Approximate values from a learned model for real and hypothetical materials (not calculations)

ML-r2SCAN meta-GGA run on Ca4NiHf3O12 (P-1), (001) surface finished: filled surface states above valence top = 0.292 eV